Machine-learning estimates, not calculations

crystal  theory  remark  work of separation [J/m²]
orthorhombic LaYO3 (001)/tetragonal MgSiAs2 (001) interface  surrogate r²SCAN+rVV10  -  1.38
tetragonal Ti2N (110)/NaCl-type KI (110) interface  surrogate r²SCAN+rVV10  this method failed a lab check: work of separation  0.84
cubic TiIr3 (111)/trigonal SrMg2Sb2 (0001) interface  surrogate r²SCAN+rVV10  this method failed a lab check: work of separation  2.15
Pnnm PtGe2(110) on Pm-3m ScF3(100)  surrogate r²SCAN+rVV10  this method failed a lab check: work of separation  0.38
Pnma Co2Si(100) on Pm-3m MgAu(110)  surrogate r²SCAN+rVV10  -  2.79
B2 LiTl (100)/cubic Ta3Al2C (100) interface  surrogate r²SCAN+rVV10  -  2.15
B2 HoHg (110)/Mn5Si3-type Ti5Si3 (10-10) interface  surrogate r²SCAN+rVV10  -  2.96
Rh (111)/C-terminated Ti3AlC (001) (antiperovskite type) stack  surrogate r²SCAN+rVV10  this method has passed no lab check, and failed one on pairs that react  4.66
TaN (11-20) (P-6m2)/rhombohedral As (0001) interface  surrogate r²SCAN+rVV10  -  1.99
rhombohedral Ti2O3 (0001)/MAX-phase Ti2GaN (0001) interface  surrogate r²SCAN+rVV10  -  3.19
body-centered cubic Li (110)/tetragonal Ti5Si4 (001) interface  surrogate r²SCAN+rVV10  -  2.03
Sb (0001)/KCl (110) (rock salt type) stack  surrogate r²SCAN+rVV10  this method failed a lab check: a work of adhesion's change between two substrates  0.21
orthorhombic Bi2TeO5 (100)/mullite-type Bi2Al4O9 (100) interface  surrogate r²SCAN+rVV10  -  0.22
hexagonal WC (11-20)/rhombohedral AlF3 (01-12) interface  surrogate r²SCAN+rVV10  this method failed a lab check: work of separation  0.88
α-Ga (001)/face-centered cubic Pt (111) interface  surrogate r²SCAN+rVV10  -  3.68
trigonal CaZn2P2 (10-11)/cubic InSb (110) interface  surrogate r²SCAN+rVV10  -  0.39
monoclinic Sr2Ru3O10 (10-1)/B1 KF (100) interface  surrogate r²SCAN+rVV10  this method failed a lab check: work of separation  0.46
Pnma YCrO3(001) on P42/mnm MgF2(110)  surrogate r²SCAN+rVV10  -  0.83
cubic Laves phase NdMg2 (111)/hexagonal Sr (0001) interface  surrogate r²SCAN+rVV10  -  1.16
MAX-phase Ti2GaN (10-11)/cubic Ir (111) interface  surrogate r²SCAN+rVV10  -  4.35
CoAl (110)/OsO2 (101) (rutile type) stack  surrogate r²SCAN+rVV10  this method has passed no lab check, and failed one on pairs that react  2.94
NaCl-type PaAs (100)/D019 Ti3Al (0001) interface  surrogate r²SCAN+rVV10  -  2.9
rock-salt ThGe (100)/trigonal SrMg2N2 (0001) interface  surrogate r²SCAN+rVV10  this method failed a lab check: work of separation  1.38
P4/mmm TaRu(101) on R-3c Al2O3(01-12)  surrogate r²SCAN+rVV10  this method failed a lab check: work of separation  2.4
Fm-3m Cu(100) on C2/c Cu6Sn5(100)  surrogate r²SCAN+rVV10  -  2.53
cubic PrN (100)/hexagonal MgTe (10-10) interface  surrogate r²SCAN+rVV10  -  0.62
Sb (0001)/TeO2 (101) (paratellurite type) stack  surrogate r²SCAN+rVV10  this method failed a lab check: a work of adhesion's change between two substrates  0.24
trigonal NiTe2 (0001)/α-Ga (100) interface  surrogate r²SCAN+rVV10  -  0.72
ζ-Fe2N-type W2C (010)/body-centered cubic Li (110) interface  surrogate r²SCAN+rVV10  -  2.84
zircon TbVO4 (110)/rhombohedral Ba3Nb2O8 (0001) interface  surrogate r²SCAN+rVV10  -  0.76
orthorhombic Ti3B4 (001)/trigonal Ti2O (01-11) interface  surrogate r²SCAN+rVV10  -  2.41
Al (111)/ZrO2 (001) (tetragonal zirconia structure) stack  surrogate r²SCAN+rVV10  this method failed a lab check: a work of adhesion's change between two substrates  1.27